Within ML-r2SCAN with HSE06 band edges, a film of ScNiGa2 on AlGaN2(0001) (remark: this method failed a lab check) is found to have an electron barrier of 1.72 eV.
amorphous Al19As81 was studied in ML-r2SCAN+D3 (remark: a learned potential made the glass), where its formation energy equals -0.41 eV/atom.
Within ML-DFT-r2SCAN, B and Fe on each other's sites in FeGaB (P3m1) (charge: 0) is found to have an energy to exchange two nearby atoms of 2.85 eV.
Within ML-DFT-HSE06, MoSbO5 (Pc) is found to have an estimated band gap of 2.02 eV.
Within ML-DFT-HSE06, GeSbTe2I (R-3m) is found to have an estimated band gap of 0.90 eV.
Within ML-r2SCAN with HSE06 band edges, a film of YGa2 on CdS(000-1) (remark: this method failed a lab check) is found to have an electron barrier of 0.13 eV.
Within ML-DFT-r2SCAN, the SiO2–V interface (remark: a learned potential made the glass) is found to have a unrelaxed work of separation of 2.70 J/m².
amorphous Te64Ga22Ge14 was studied in an ML model of a learned potential, where its density equals 5.22 g/cm³.